Machine-learning estimates for materials that may not exist:

magnesium dimolybdate(100) surface [No. 13], from the bulk band edges by ML-DFT (r2SCAN) → electron affinity 5.3 eV
ordered MgSe₀.₈S₀.₂(101̄4) surface [No. 160], from the bulk band edges by ML-hybrid DFT (HSE06) → electron affinity 3.1 eV
C2H8Cl2MgRu4 [C2/c], (100) surface, from the bulk band edges by ML-r²SCAN+rVV10 → electron affinity 4.2 eV
ZnHg₂S₃(010) surface [No. 8], from the bulk band edges by ML-r²SCAN+rVV10 → electron affinity 5.4 eV